{"compound": "MgIn31N32", "space_group": "Pm-3m, No. 221", "method": "ML-r²SCAN", "rigidity modulus [GPa]": 105}
{"compound": "RbKCuP", "space_group": "P-1", "method": "ML-r²SCAN+rVV10", "rigidity modulus [GPa]": 9.5}
{"compound": "AlCrO4", "space_group": "Cmmm", "method": "ML-r²SCAN+U", "rigidity modulus [GPa]": 137}
{"compound": "Ba5Al6Bi4Te20", "space_group": "C2/c", "method": "ML-r²SCAN+rVV10", "rigidity modulus [GPa]": 13.7}
{"compound": "Sr14H6Dy2Sn2O18", "space_group": "P-1, No. 2", "method": "ML-r²SCAN+rVV10", "rigidity modulus [GPa]": 49}
{"compound": "Ag4SF2", "space_group": "P-43n, No. 218", "method": "ML-r²SCAN", "rigidity modulus [GPa]": 7.9}
{"compound": "Al8Y3Sr", "space_group": "R3m, No. 160", "method": "ML-r²SCAN", "rigidity modulus [GPa]": 59}
{"compound": "LaLiOTe", "space_group": "P4/nmm, No. 129", "method": "ML-r²SCAN+rVV10", "rigidity modulus [GPa]": 32.6}